Estimates, from a fitted model

Columns: ML-estimated bulk modulus [GPa]; ML-estimated heat of formation [eV/atom]; ML-estimated highest phonon frequency [THz]; ML-estimated thermal conductivity [W/m·K]; ML-estimated characteristic Debye temperature [K]
Sn₄P₂O₁₁: 52 -2.05 35 3.15 320
Si₆P: 90 -0.10 16 20.7 580
V₄Cu₈TeO₂₀: 71 -1.53 28 1.73 380
Al₀.₉₉₅Mg₀.₀₀₅HO₂: 150 -2.60 58 10.0 1000
NdFe3P3IrO14: 120 -2.28 34 2.92 460
Sc₅In₄Rh₂: 90 -0.75 8.0 19.8 290
Mn₄Si₄SnSb₂H₂O₁₈: 90 -2.28 43 1.72 430
AlI₃O₉: 37 -0.88 26 1.58 280